At the ML-r2SCAN+rVV10 with HSE06 band edges level, a Zr$_{5}$Al$_{3}$C(0001) [P6$_{3}$/mcm]/LiO(0001) [P6$_{3}$/mmc] Schottky contact (remark: this method failed a lab check) shows an electron barrier of 2.33 eV.

According to ML-r²SCAN, In3Si on amorphous Al2O3 (remark: a learned potential made the glass; this method failed a lab check) has an effective work function of 3.98 eV.

According to ML-r2SCAN+rVV10, S$_{0.66}$Te$_{0.29}$Ga$_{0.05}$ glass (remark: a learned potential made the glass) has a Young's modulus of 15.5 GPa.

According to ML-HSE, Hf$_{3}$Ge$_{9}$Bi$_{10}$ [#146] has an estimated band gap of 0.00 eV.

At the ML-r2SCAN+rVV10 level, AcYb$_{2}$Y$_{3}$S$_{9}$ [#146] (for T = 300 K) shows an isotopically pure lattice thermal conductivity of 2.43 W/(m K).

At the ML-r²SCAN level, FeRe on amorphous HfO2 with 4.5 O/nm² between them (remark: a learned potential made the glass) shows a unrelaxed work of separation of 2.68 J/m².

According to ML-HSE, ZrSi$_{2}$N$_{4}$ [#166] has an estimated band gap of 2.43 eV.

According to ML-GGA-PBEsol, YAu$_{3}$Al$_{3}$ [#11] has a shear modulus of 40.9 GPa.

At the ML-r2SCAN+U level, LiMgNbFe4O9 [Aea2] shows a mean electron effective mass of 8.0 m_e.

According to ML-r²SCAN, the (001) surface of Nb3Ir5 [I4/mmm] has a work function of 4.66 eV.

At the ML-r²SCAN level, Mn$_{4}$Zn$_{6}$AgPd$_{29}$ [#8] shows a formation energy of -0.33 eV/atom.

According to ML-r²SCAN, Ca2PtSi2 [C2/m] has an estimated band gap of 0.00 eV.

At the ML-r²SCAN level, ordered CdSn$_{0.5}$Si$_{0.5}$As$_{2}$ [#82] shows a shear modulus of 29.8 GPa.

At the ML-r2SCAN with HSE06 band edges level, the Ag interstitial in YN [#225] (growth conditions giving the lowest defect formation energy) (remark: further charges may be stable) shows a formation energy with Fermi level in mid gap of 5.53 eV.

According to ML-r2SCAN+rVV10, CdS(110) [F$\bar{4}$3m] on a Ge(110) [Fd$\bar{3}$m] substrate (remark: this method failed a lab check) has a work of separation of 1.57 J/m².

At the ML-r2SCAN+rVV10 level, Rb$_{2}$CdBi(SH)S$_{3}$(001) [#2] (from the bulk band edges) shows an ionization energy of 4.65 eV.

According to ML-r2SCAN+rVV10, Sb$_{2}$SiSe$_{4}$ [#44] has a bulk modulus of 29.0 GPa.

At the ML-HSE level, a F substitutional on O in LiDyO$_{2}$ [#166] (remark: further charges may be stable; 4f levels left out) shows a transition level above valence band (+1/0) of 5.45 eV.

According to ML-r2SCAN+rVV10, ML BiOBr/Sb(0001) has a unrelaxed work of separation of 0.24 J/m².

At the ML-r²SCAN level, a Ti$_{3}$Zr electrode on SiO$_{2}$ (remark: a learned potential made the glass) shows a unrelaxed work of separation of 3.45 J/m².

According to ML-r²SCAN, Pd$_{3}$Zn [#223] has a plasma frequency of 4.98 eV.

At the ML-r2SCAN+rVV10 level, P63/mmc BaNiO3(10-10) on P-62m Pd2Si(0001), fit 3 (remark: this method failed a lab check) shows a work of separation of 1.47 J/m².

According to ML-r2SCAN with HSE06 band edges, CoIn$_{3}$ on a F-terminated diamond(111) substrate (remark: this method failed a lab check) has an electron barrier of 0.80 eV.

At the ML-HSE level, NaLi7I8 [Fm-3m] shows an estimated band gap of 5.14 eV.

According to ML-RPBE, Hg$_{2}$WO$_{4}$(102) [#14] has an adsorption energy of NH2 by RPBE of 1.10 eV.

At the ML-r2SCAN+rVV10 level, Ta$_{5}$N$_{6}$(10$\bar{1}$2) [P6$_{3}$/mcm] on an InTaO$_{4}$(110) [P2/c] substrate (remark: this method failed a lab check) shows a work of separation of 2.53 J/m².

According to ML-r2SCAN+rVV10 with HSE06 band edges, ZrO$_{2}$(101) [P4$_{2}$/nmc] deposited on Sb$_{2}$S$_{3}$(100) [Pnma] has a valence offset (film less substrate) of -2.31 eV.

At the ML-HSE06 with spin-orbit coupling where it matters, averaged at 300 K, over all directions level, BiGaSe [Pnma] shows a mean hole mass in HSE06 of 0.46 mₑ.

At the ML-GGA-PBEsol level, Na2GeZrFe2H12 [P-1] shows a bulk modulus of 47.8 GPa.

According to ML-r²SCAN, Sc$_{4}$Se$_{3}$OCl$_{4}$ [#11] has an electronic permittivity by r2SCAN of 5.18.

According to ML-r²SCAN, Se$_{0.88}$Sn$_{0.12}$ glass (remark: a learned potential made the glass) has a static dielectric constant of 9.6.

According to ML-r²SCAN, a Zr$_{3}$Ga electrode on HfO$_{2}$ (remark: a learned potential made the glass) has a unrelaxed work of separation of 3.24 J/m².